# Predictions of a model fitted to DFT for possibly hypothetical materials

When V/β-Ga2O3(001) is calculated with ML-r²SCAN with HSE06 band edges (remark: this method failed a lab check), the n-type Schottky barrier is -0.04 eV.